Q: What does ML-HSE06 hybrid DFT give for the (021) Ga1 La1 S5 Zr1 surface (C2/c) (from the bulk band edges)?
A: The ionization potential is 6.7 eV.

Q: What does ML-r2SCAN meta-GGA give for KRbB2TeO6 (P-3) (at 300 K)?
A: The isotopically pure lattice thermal conductivity is 1.3 W/m-K.

Q: What does ML-r²SCAN+rVV10 give for Bi2Te3 monolayer in contact with Rh(100)?
A: The unrelaxed W_sep is 3.1 J/m^2.

Task: estimate the ML-r²SCAN+rVV10 result for amorphous C0.76Si0.15H0.09 (2.137 g/cm3) (remark: a learned potential made the glass).
Answer: energy of formation ΔE_f 0.5 eV per atom

Task: estimate the ML-HSE06 hybrid DFT result for Ba1 O5 Sm2 Zn1 (I4/mcm).
Answer: high-frequency dielectric constant 4.1

Task: estimate the ML-r²SCAN+rVV10 result for zinc metaphosphate (ZnP2O6) (P42/mnm).
Answer: rigidity modulus 116 GPa

Q: What does ML-r²SCAN+rVV10 give for Cl5 O2 V1 (Pmc21) (remark: without LO-TO splitting)?
A: The highest-frequency Γ mode without LO–TO splitting is 1317 1/cm.

Task: estimate the ML-r²SCAN+rVV10 with HSE06 band edges result for the Ag3Sn(001)/Na3As(10-10) interface (remark: this method failed a lab check).
Answer: Schottky barrier height for electrons 0.0 eV